Surrogate-model predictions

Formula; Symmetry; Case; Theory; Migration barrier [eV]
ZrO2; P42/nmc; Ge migration by the interstitial mechanism, tetragonal, charge 0; estimated r2SCAN; 1.27
silicon carbide (SiC); F4̄3m, #216; vacancy-mediated Cu diffusion on the Si sublattice, 3C, singly positive; estimated r2SCAN; 3.79
zinc telluride (ZnTe); F4̄3m, #216; interstitial F diffusion, zinc-blende, singly positive; ML-estimated r2SCAN; 0.75
hafnium oxide (HfO₂); P2₁/c, #14; interstitial Ti diffusion, monoclinic, net charge 0; ML-estimated r2SCAN; 2.62
BeO; P63mc; Ga migration by the interstitial mechanism, wurtzite, charge -1; estimated r2SCAN; 1.05
yttrium oxide (Y₂O₃); Ia3̄, #206; interstitial W diffusion, bixbyite, singly positive; estimated HSE06; 2.06
yttrium fluoride (YF₃); Pnma, #62; interstitial Co diffusion, orthorhombic, doubly positive; ML-predicted HSE06; 1.68
IGZO (InGaZnO₄); P2/m, #10; interstitial Ba diffusion, ordered crystalline, doubly positive; ML-HSE06; 1.31